Surrogate-model predictions for materials that may not exist:

1. BeCN2 in No. 36, (110) face: ML-r2SCAN VBM depth below vacuum 6.02 eV
2. a-ZrO2 with a TiTl overlayer, with 7 O/nm² at the interface: ML-r2SCAN (remark: a learned potential made the glass; this method failed a lab check) metal gate effective work function 3.95 eV
3. Gd4FePS2O16 in P3m1: ML-r²SCANh (remark: without LO-TO splitting) highest phonon wavenumber at q = 0 (without LO–TO splitting) 1187 1/cm
4. non-crystalline W56N37H7 (at.%, 2.924 g/cc): ML-r2SCAN (remark: a learned potential made the glass) dielectric constant κ (static) 15.4
5. NaIn3S5 (sodium indium sulfide) in No. 12: ML-r²SCAN+rVV10 ε(0) 20.9
6. C4H5LiO6 in No. 102: ML-r2SCAN r2SCAN electronic dielectric constant 2.34
7. a-SiO2/(P,Ag)Ox/a-HfO2 (P:Ag = 75:25 in the interlayer): ML-r2SCAN (remark: a learned potential made the glass; this method failed a lab check; the HfO2 is largely crystalline) shift in threshold voltage -0.787 V
8. CoRhZnIn intermetallic in No. 216: ML-r2SCAN ħω_p 4.38 eV